A fitted model's guesses for possibly hypothetical materials (not calculations):

Zn3Si2 (P4_32_12, tetragonal)
functional: ML-DFT-r2SCAN
imaginary relative permittivity (2nk) at 633 nm: 38.3